Surrogate-model predictions for real and hypothetical materials (not calculations):

crystal  space group  case  functional  surface formation energy [J/m²]
CuMnGaS4  P4_122, #91  (100)-oriented surface  ML-r²SCAN  0.53